* TiW$_{2}$O$_{8}$ (P2$_{1}$3, No. 198), tungsten–titanium anti-site defect pair, charge: 0: ML-r²SCAN formation energy of a close antisite pair 1.75 eV
* NbPdSi (Pnma, No. 62), niobium–palladium anti-site defect pair, charge: 0: ML-r²SCAN formation energy of a close antisite pair 1.45 eV
* Na$_{4}$Au$_{2}$BiP (Amm2, No. 38), gold–sodium anti-site defect pair, charge: 0: ML-r²SCAN formation energy of a close antisite pair 1.27 eV
* Mg$_{8}$Ga$_{2}$Ge (C2/m, No. 12), germanium–gallium anti-site defect pair, charge: 0: ML-r²SCAN formation energy of a close antisite pair 0.06 eV
* CrGaGe (Fddd), Ga and Ge on each other's sites, charge: 0: ML-r²SCAN formation energy of a close antisite pair 0.12 eV
* Ta$_{2}$Cu$_{3}$Sn$_{3}$Te$_{2}$Se$_{6}$ (P1, No. 1), copper–tantalum anti-site defect pair, charge: 0: ML-r²SCAN formation energy of a close antisite pair 1.83 eV
* Pt$_{4}$Si (P4/mmm, No. 123), platinum–silicon anti-site defect pair, charge: 0: ML-r²SCAN formation energy of a close antisite pair 2.43 eV
* InSn2Se3 (Pmmn), In and Sn on each other's sites, charge: 0: ML-r2SCAN+rVV10 formation energy of a close antisite pair 0.16 eV
* La$_{2}$Au$_{3}$Si$_{4}$Sn (P$\bar{4}$m2, No. 115), silicon–tin anti-site defect pair, charge: 0: ML-r²SCAN formation energy of a close antisite pair -0.09 eV
* NiCu2S4 (C2/m), Ni and Cu on each other's sites, charge: 0: ML-r²SCAN formation energy of a close antisite pair 0.18 eV
* CdInAsS (R3m, No. 160), cadmium–indium anti-site defect pair, charge: 0: ML-r2SCAN+rVV10 formation energy of a close antisite pair 0.52 eV
* Cu3Ni4ScO12 (Im-3), Sc and Cu on each other's sites, charge: 0: ML-r²SCAN formation energy of a close antisite pair 1.68 eV
* ordered BaHf$_{0.75}$Zr$_{0.25}$O$_{3}$ (P$\bar{1}$, No. 2), hafnium–zirconium anti-site defect pair, charge: 0: ML-r²SCAN formation energy of a close antisite pair 0.07 eV
* FeCo2B (Fm-3m), Fe and Co on each other's sites, charge: 0: ML-r²SCAN formation energy of a close antisite pair 0.38 eV
* Cd5SeS4 (I4/mmm), S and Se on each other's sites, charge: 0: ML-r²SCAN formation energy of a close antisite pair -0.04 eV
* Ti3O2S3 (I4/mmm), O and S on each other's sites, charge: 0: ML-r2SCAN+rVV10 formation energy of a close antisite pair 1.34 eV
* Sc$_{2}$MoO$_{6}$ (P4, No. 75), molybdenum–scandium anti-site defect pair, charge: 0: ML-r²SCAN formation energy of a close antisite pair 1.34 eV
* YBiThTe$_{2}$ (R3m, No. 160), thorium–yttrium anti-site defect pair, charge: 0: ML-r²SCAN formation energy of a close antisite pair -0.02 eV
* Ag$_{6}$SiO$_{4}$(SO$_{4}$) (I4$_{1}$/amd, No. 141), silver–silicon anti-site defect pair, charge: 0: ML-r²SCAN formation energy of a close antisite pair 6.21 eV
* LaAs (P63/mmc), As and La on each other's sites, charge: 0: ML-r²SCAN formation energy of a close antisite pair 7.66 eV
* SrBe$_{2}$B (Cmmm, No. 65), strontium–beryllium anti-site defect pair, charge: 0: ML-r²SCAN formation energy of a close antisite pair 4.14 eV
* PdAs (P2$_{1}$3, No. 198), arsenic–palladium anti-site defect pair, charge: 0: ML-r²SCAN formation energy of a close antisite pair 2.05 eV
* Sr$_{4}$Li$_{2}$N (I4$_{1}$/amd, No. 141), lithium–strontium anti-site defect pair, charge: 0: ML-r²SCAN formation energy of a close antisite pair 1.11 eV
* Mg$_{2}$Ru$_{3}$ (Fdd2, No. 43), ruthenium–magnesium anti-site defect pair, charge: 0: ML-r²SCAN formation energy of a close antisite pair 1.17 eV
* Ta$_{9}$W (Cmme, No. 67), tantalum–tungsten anti-site defect pair, charge: 0: ML-r²SCAN formation energy of a close antisite pair -0.01 eV
* Al$_{7}$Cr$_{6}$GeP$_{4}$Rh$_{8}$ (P4/mmm, No. 123), aluminum–rhodium anti-site defect pair, charge: 0: ML-r²SCAN formation energy of a close antisite pair 1.12 eV
* InNi$_{2}$Pd (I4/mmm, No. 139), indium–nickel anti-site defect pair, charge: 0: ML-r²SCAN formation energy of a close antisite pair 0.70 eV
* ErNiP (P6$_{3}$/mmc, No. 194), erbium–nickel anti-site defect pair, charge: 0: ML-r²SCAN formation energy of a close antisite pair 5.99 eV
* Na$_{2}$P$_{2}$S$_{6}$ (P3, No. 143), phosphorus–sulfur anti-site defect pair, charge: 0: ML-r²SCAN formation energy of a close antisite pair 3.00 eV
* TaTi7N8 (Fm-3m), Ta and Ti on each other's sites, charge: 0: ML-r²SCAN formation energy of a close antisite pair -0.06 eV
* CuIrGe$_{2}$ (Immm, No. 71), germanium–iridium anti-site defect pair, charge: 0: ML-r²SCAN formation energy of a close antisite pair 2.05 eV
* Y$_{3}$RuSi$_{3}$ (C2/m, No. 12), ruthenium–silicon anti-site defect pair, charge: 0: ML-r²SCAN formation energy of a close antisite pair 2.33 eV